{"compound": "amorphous Si61Al16Sr13B10 oxide", "method": "ML-r2SCAN with HSE06's shift", "remark": "a learned potential made the glass; this method failed a lab check", "estimated Tauc gap [eV]": 6.86}
{"compound": "hexagonal CaLiPO4", "space_group": "#173", "method": "ML-DFT-r2SCAN", "electronic permittivity": 2.66}